# Neural-network predictions (not calculations)

When Ta2Zn3GeB6Pd6 (Cm) is calculated with ML-r2SCAN, the imaginary part of the dielectric constant due to interband transitions at 1 eV is 33.4.
When CaMgZrAg2Ge3Au2 (P-4m2) is calculated with ML-r2SCAN, the imaginary part of the dielectric constant due to interband transitions at 1 eV is 22.0.
We ran ML-r2SCAN+rVV10 on Sr7Zr6Zn8Sb2Pd (Cm) and found that its imaginary part of the dielectric constant due to interband transitions at 1 eV is 28.7.
We ran ML-r2SCAN on CaMgAl2Cu2Au2 (Pmm2) and found that its imaginary part of the dielectric constant due to interband transitions at 1 eV is 38.4.